This document contains no calculations or measurements, only machine-learned estimates of what each named method would give. Some random noise has been added.

Turning to a layer of Ir(001) on a substrate of YVO4(100) (zircon structure) with S at an areal density of 11.2 nm^-2 sandwiched between them (remark: this method failed a lab check: a work of adhesion's change between two substrates), the estimated r2SCAN+rVV10 work of separation after relaxation amounts to 0.46 J/m².
Property: interfacial segregation energy (energy at the preferred interface site, taking the semiconductor interior as zero); system: the YB12/Si(110) interface with an interstitial Ta atom (remark: an idealized interface); estimated r2SCAN value: -2.5 eV.
For the relaxed work of separation (impurity left on the energetically preferred surface) of W(110)/B-ended aluminium diboride-type ScB2(11-21) with 3.6 N atoms per square nanometre between film and substrate (remark: this method has passed no lab check, and failed one on pairs that react), estimated r2SCAN+rVV10 yields about 4.2 J/m².
According to estimated r2SCAN+rVV10, the relaxed interfacial work of separation for the Ta(110)/rock salt-type BaO(110) boundary decorated with 1.0e15 H atoms per square centimetre (remark: this method failed a lab check: a work of adhesion's change between two substrates) equals 1.3 J/m².
In estimated HSE06, the neutral-interstitial binding energy associated with the dopant-decorated vacancy B2V in Ge after capturing interstitial Al is 5.76 eV.
The estimated r2SCAN functional places the work of separation (relaxed separated slabs minus the joined interface, per unit area, with the impurity on its preferred side) for Pd(111) on TiN(110) (rock salt structure) with 7.9e14 atoms/cm² of Mg trapped beneath the film (remark: not checked against measurements) at about 3.2 J/m².
[estimated r2SCAN] The energy of segregation (dopant at the optimal interface site minus dopant in the semiconductor) for the Ru interstitial at an interface site in the Zr2Si/Ge(001) stack (remark: an idealized interface) is -3.4 eV.
The value we adopt for the estimated HSE06 pair stabilization energy (energy saved by combining two neutral defects into a neutral complex) of the first-neighbour pair formed by substitutional As on the O site and C on the O sublattice in MgO (Fm-3m) is 1.09 eV.
At the estimated r2SCAN level, the best-site segregation energy for an extra Ta atom between lattice sites located at the Si(111)/MoNi4 (relaxed from COD 1523776) boundary (remark: an idealized interface) is about -2.87 eV.
